Estimates for ideal, clean interfaces

Calculations on MgIn2S4(100) on Rb2Se3(010) with ML-estimated r2SCAN+rVV10 yield a work of separation of 0.6 J/m².

Calculations on Im-3m Nb(110) on I4/mcm Zr2Si(211) with ML-estimated r2SCAN+rVV10 yield a work of separation of 4.1 J/m².